Q: What does ML-r2SCAN+rVV10 give for silicon lanthanum oxide glass (Si0.97La0.03O1.985) (remark: a learned potential made the glass)?
A: The density is 2.35 g/cm^3.

Q: What does ML-r2SCAN+rVV10 give for Nb4Se9I4 (No. 129)?
A: The effective mass of holes is 3.21 m_0.

Task: estimate the ML-DFT-r2SCAN result for a dilute Sn solute in Mo.
Answer: solution enthalpy referenced to the pure solute element 0.58 eV

Q: What does ML-DFT-r2SCAN give for the neutral point defect V_Rh in Hf3Rh2In3 (No. 189) (rhodium chemical potential at its upper limit)?
A: The formation energy is 2.55 eV.

Q: What does ML-DFT-r2SCAN give for Ag4OI2 (I4/mmm) (remark: without LO-TO splitting)?
A: The highest-frequency Γ mode without LO–TO splitting is 366 1/cm.

Q: What does ML-r2SCAN+rVV10 give for a bilayer of Sb4Te3Se3 (remark: this method failed a lab check)?
A: The work of separation is 0.310 J m⁻².

Q: What does ML-DFT-r2SCAN give for Al2ReO5 (No. 85)?
A: The CBM effective mass is 2.32 m_0.

Task: estimate the ML-DFT-r2SCAN result for EuIrO3 (No. 63).
Answer: orientation-averaged linear expansion coefficient α(300 K) 6.8 ppm/°C

Q: What does ML-r2SCAN+rVV10 give for amorphous Ge65Zr18Ta14Bi3 oxide (remark: a learned potential made the glass)?
A: The elastic modulus is 63 GPa.

Task: estimate the ML-HSEsol result for chalcopyrite-type BeSiP2 (remark: without LO-TO splitting).
Answer: highest-frequency Γ mode without LO–TO splitting 617 1/cm

Q: What does ML-DFT-HSE06 give for amorphous As14Ga6Se71Te9 (remark: a learned potential made the glass)?
A: The estimated gap without tail states is 1.82 eV.

Q: What does ML-DFT-r2SCAN give for CrIr/a-ZrO2 (remark: a learned potential made the glass)?
A: The W_sep (unrelaxed) is 2.86 J m⁻².